Estimated by a model fitted to DFT

4H-SiC, Sb on Si's site next to Sc on Si's site
functional: ML-estimated HSE06
equilibrium binding energy at the valence band's top: 0.03 eV

α-Al2O3, complex of sodium on the aluminum site and silicon substituting for oxygen
functional: ML-predicted HSE06
binding energy (positive if they attract) (Na_Al(-2) + Si_O(+2) → Na_Al–Si_O(0)): 3.17 eV

HfO2 (Pca21), Mg on Hf's site next to Nb on Hf's site
functional: ML-HSE06
binding energy (positive if they attract) (Mg_Hf(0) + Nb_Hf(+1) → Mg_Hf–Nb_Hf(+1)): 0.44 eV

wurtzite GaN (P63mc), Y on the Ga sublattice next to Sn occupying one Ga site
functional: ML-estimated HSE06
equilibrium binding energy at the valence band's top: -0.03 eV